Machine-learning estimates, not calculations

Q: What does ML-estimated r²SCAN+rVV10 give for P63/mmc Zr2N2S(0001) on 6H SiC(0001)B?
A: The ideal work of separation (W_sep) is 1.73 J/m2.

Task: estimate the ML-estimated r²SCAN+rVV10 result for ZnAl2Te4(100) [I-4] on top of MgSiAs2(101) [I-42d].
Answer: ideal work of separation (W_sep) 0.6 J/m2

Task: estimate the ML-estimated r²SCAN+rVV10 result for CuAu(101) deposited on VSi2(0001) (C40 type) (remark: this method has passed no lab check, and failed one on pairs that react).
Answer: separation work 2.91 J/m2

Task: estimate the ML-estimated r²SCAN+rVV10 result for Ti2C(111) [Fd-3m] on top of Hf(10-10) [P6_3/mmc].
Answer: ideal work of separation (W_sep) 5.07 J/m2

Q: What does ML-estimated r²SCAN+rVV10 give for Pnnm PtGe2(101) on Fm-3m Rh(111)?
A: The ideal work of separation (W_sep) is 3.39 J/m2.

Q: What does ML-estimated r²SCAN+rVV10 give for Immm CsO(010) on F-43m GaSb(111)A?
A: The ideal work of separation (W_sep) is 0.73 J/m2.

Q: What does ML-estimated r²SCAN+rVV10 give for TiAl(101) deposited on TiSi2(111) (C54 structure) (remark: this method has passed no lab check, and failed one on pairs that react)?
A: The separation work is 3 J/m2.

Q: What does ML-estimated r²SCAN+rVV10 give for P63/mmc AuSn(10-11) on I4/mmm Rb2HgO2(101) (remark: this method failed a lab check: work of separation)?
A: The ideal work of separation (W_sep) is 0.58 J/m2.

Task: estimate the ML-estimated r²SCAN+rVV10 result for Rh(100) [Fm-3m] on top of Ag2O(100) [Pn-3m] (remark: this method failed a lab check: work of separation).
Answer: ideal work of separation (W_sep) 3.2 J/m2

Q: What does ML-estimated r²SCAN+rVV10 give for Pm-3m ScPt3(100) on Fm-3m CeO2(111) (remark: this method failed a lab check: work of separation)?
A: The ideal work of separation (W_sep) is 1.94 J/m2.

Task: estimate the ML-estimated r²SCAN+rVV10 result for Ni(111) [Fm-3m] on top of V(111) [Im-3m].
Answer: ideal work of separation (W_sep) 4.94 J/m2

Task: estimate the ML-estimated r²SCAN+rVV10 result for Ti2GaN(10-10) [P6_3/mmc] on top of CoPt(001) [P4/mmm].
Answer: ideal work of separation (W_sep) 2.96 J/m2

Task: estimate the ML-estimated r²SCAN+rVV10 result for P63/mmc WB2(10-12) on R-3m MoB2(10-14).
Answer: ideal work of separation (W_sep) 4.65 J/m2

Task: estimate the ML-estimated r²SCAN+rVV10 result for RbDyO2(10-14) [R-3m] on top of Ba2ZnSb2(110) [Ibam].
Answer: ideal work of separation (W_sep) 0.58 J/m2

Q: What does ML-estimated r²SCAN+rVV10 give for TiSi2(001) [Cmcm] on top of CdS(10-10) [P6_3mc] (remark: this method failed a lab check: work of separation)?
A: The ideal work of separation (W_sep) is 0.98 J/m2.

Task: estimate the ML-estimated r²SCAN+rVV10 result for P6422 TaSi2(0001) on Pm-3m TiIr3(111).
Answer: ideal work of separation (W_sep) 5.51 J/m2

Q: What does ML-estimated r²SCAN+rVV10 give for V2C(110) [Pbcn] on top of Sc2O3(110) [Ia-3] (remark: this method failed a lab check: work of separation)?
A: The ideal work of separation (W_sep) is 2.93 J/m2.

Task: estimate the ML-estimated r²SCAN+rVV10 result for VTc(100) [Pm-3m] on top of AlSb(100) [F-43m] (remark: this method failed a lab check: work of separation).
Answer: ideal work of separation (W_sep) 3.38 J/m2

Task: estimate the ML-estimated r²SCAN+rVV10 result for ZnS(10-10) [P6_3mc] [4H polytype] on top of KAuO2(010) [Pmmm].
Answer: ideal work of separation (W_sep) 0.26 J/m2

Q: What does ML-estimated r²SCAN+rVV10 give for TbAs(100) [Fm-3m] on top of Mo3B2(100) [P4/mbm]?
A: The ideal work of separation (W_sep) is 2.52 J/m2.

Q: What does ML-estimated r²SCAN+rVV10 give for Ru(0001) on HfO2(100) (polar orthorhombic hafnia structure) (remark: this method failed a lab check: a work of adhesion's change between two substrates)?
A: The separation work is 1.55 J/m2.

Q: What does ML-estimated r²SCAN+rVV10 give for Pmmn Cu3Sn(021) on P4/mmm PdHg(110)?
A: The ideal work of separation (W_sep) is 1.99 J/m2.

Q: What does ML-estimated r²SCAN+rVV10 give for LiNbO2(0001) [P6_3/mmc] on top of NiTiO3(0001) [R-3]?
A: The ideal work of separation (W_sep) is 2.2 J/m2.

Q: What does ML-estimated r²SCAN+rVV10 give for SrZn2P2(10-11) [P-3m1] on top of Se(10-10) [P3_121]?
A: The ideal work of separation (W_sep) is 0.45 J/m2.

Task: estimate the ML-estimated r²SCAN+rVV10 result for La(111) deposited on ReB2(11−20) (rhenium diboride type) (remark: this method has passed no lab check, and failed one on pairs that react).
Answer: separation work 3.58 J/m2

Task: estimate the ML-estimated r²SCAN+rVV10 result for Pb(111) deposited on VC(110) (rock salt type) (remark: this method has passed no lab check, and failed one on pairs that react).
Answer: separation work 1.96 J/m2

Task: estimate the ML-estimated r²SCAN+rVV10 result for PrMg2(110) [Fd-3m] on top of Ir(100) [Fm-3m].
Answer: ideal work of separation (W_sep) 4.44 J/m2

Task: estimate the ML-estimated r²SCAN+rVV10 result for AlP(110) [F-43m] on top of ZnF2(100) [P4_2/mnm].
Answer: ideal work of separation (W_sep) 1.65 J/m2

Task: estimate the ML-estimated r²SCAN+rVV10 result for AgBr(110) [Fm-3m] on top of AlF3(10-14) [R-3c].
Answer: ideal work of separation (W_sep) 0.46 J/m2

Q: What does ML-estimated r²SCAN+rVV10 give for Ta3Al2C(100) [P4_132] on top of Rb2O(110) [Fm-3m] (remark: this method failed a lab check: work of separation)?
A: The ideal work of separation (W_sep) is 1.85 J/m2.

Task: estimate the ML-estimated r²SCAN+rVV10 result for C2/m BaBiO3(010) on P42/mnm CoF2(100).
Answer: ideal work of separation (W_sep) 1.11 J/m2

Q: What does ML-estimated r²SCAN+rVV10 give for Cu(001) deposited on HfO2(111) (baddeleyite structure) (remark: this method failed a lab check: a work of adhesion's change between two substrates)?
A: The separation work is 1.07 J/m2.